1. cubic Sr2YSnO6 (Fm-3m): ML-r2SCAN meta-GGA predicted band gap with spin-orbit coupling 0.0 eV
2. monoclinic Ag4LiIO6 (C2/m): ML-HSE06 hybrid DFT predicted band gap with spin-orbit coupling 1.3 eV
3. tetragonal Y4Bi2N (I4/mmm): ML-r2SCAN meta-GGA predicted band gap with spin-orbit coupling 0.0 eV
4. orthorhombic Sn2N3H (Cmc2_1): ML-HSE06 hybrid DFT predicted band gap with spin-orbit coupling 2.1 eV
5. monoclinic ScWO4Br (C2/m): ML-HSE06 hybrid DFT predicted band gap with spin-orbit coupling 3.7 eV
6. monoclinic Ca5YMg12In3Te21 (C2/c): ML-r2SCAN+rVV10 predicted band gap with spin-orbit coupling 0.4 eV
7. tetragonal PbSiO3 (P4mm): ML-GW (G₀W₀@r2SCAN) predicted band gap with spin-orbit coupling 3.9 eV
8. hexagonal CaSn2P2 (P6_3/mmc): ML-HSE06 hybrid DFT predicted band gap with spin-orbit coupling 0.8 eV